Predictions of a model fitted to DFT for materials that may not exist.

- InThCO4 [P1]: ML-r²SCAN static εr 22
- GaBe2AgSe4 [I-42m]: ML-r2SCAN and r2SCAN+rVV10 static εr 9
- cubic LaPb3(100) on top of orthorhombic Ba2ZnAs2(010): ML-r2SCAN+rVV10 with HSE06 band edges (remark: this method failed a lab check) Schottky barrier Φn 0.2 eV
- single-layer WS2 supported on Ti3C2Cl2: ML-r2SCAN+rVV10 unrelaxed work of separation W_sep 0.3 J/m2
- Al2CdP2Se (0001) surface [P312]: ML-r2SCAN+rVV10 surface energy σ 0.8 J/m2
- Se2PdAl6Si4 [R-3m]: ML-r²SCAN modulus of elasticity in shear 30 GPa
- ZrVFeO5 [Pmn21]: ML-HSE estimated E_gap 2.2 eV
- TlSiHO3 [C2/m]: ML-r2SCAN+rVV10 effective mass of electrons 0.6 m0
- Cu2CdSnSe2S2 [Fmm2], Er on Cu's site: ML-HSE (remark: further charges may be stable; 4f levels left out) (1+/0) CTL above the VBM 0.8 eV
- trirutile-type nickel tantalate, paired Ni-on-Ta and Ta-on-Ni antisites, charge: 0: ML-r²SCAN site-exchange energy for two neighboring atoms 1.0 eV
- CaSrBaLi4Si2Sb6 (001) surface [C2]: ML-r²SCAN ionization potential 3.2 eV
- CrAl2La3O9 (111) surface [Pn-3m]: ML-r²SCAN surface energy σ 1.8 J/m2
- TaAg3Ba2O6 [C2/m]: ML-r²SCAN modulus of elasticity in shear 21 GPa
- amorphous Fe89B11: ML-r²SCAN (remark: a learned potential made the glass) E_form 0.1 eV per atom
- amorphous germanium-arsenic-tellurium-selenium (15 at.% Ge, 17 at.% As, 5 at.% Te and 63 at.% Se): ML-r2SCAN+D3 (remark: a learned potential made the glass) E_form -0.1 eV per atom
- MoZr2Hf4N3 [C222_1]: ML-r²SCAN estimated E_gap 0.0 eV